Values estimated by a neural network for materials that may not exist:

Formula & Symmetry & System & Functional & Remark & Result \\
\hline
SrZn2(VO4)2 & P422 & Cl dopant on an O site & ML-DD-RSH-CAM & further charges may be stable & transition level above valence band (+1/0) 3.03 eV \\
amorphous Ga36Ge28W19Zn17 oxide & - & - & ML-r2SCAN & a learned potential made the glass & static dielectric constant 9.5 \\